Estimated by a model fitted to DFT

We ran estimated r2SCAN+rVV10 on P6222 TaGe2(10-11) on Pca21 ZrO2(100) (remark: this method failed a lab check: work of separation) and found that its work of separation is 1.29 J/m².
We ran estimated r2SCAN+rVV10 on Sc3InN(110) on Ge(110) (remark: this method failed a lab check: work of separation) and found that its work of separation is 2.36 J/m².
When FeRh(110) on WC(10-10) is calculated with estimated r2SCAN+rVV10, the work of separation is 4.2 J/m².
When BAsO4(100) on SiC(100) [F-43m] is calculated with estimated r2SCAN+rVV10, the work of separation is 2.18 J/m².
We ran estimated r2SCAN+rVV10 on AuZn(100) on TaAs(103) and found that its work of separation is 1.82 J/m².
When Rh(111) on TaN(110) (rock salt structure) is calculated with estimated r2SCAN+rVV10 (remark: this method has passed no lab check, and failed one on pairs that react), the work of separation is 4.53 J/m².
We ran estimated r2SCAN+rVV10 on TiN(100) on BaHI(001) (remark: this method failed a lab check: work of separation) and found that its work of separation is 0.32 J/m².
We ran estimated r2SCAN+rVV10 on the Be(0001)/Ta-ended Ta2N(0001) interface (remark: this method has passed no lab check, and failed one on pairs that react) and found that its work of separation is 4.69 J/m².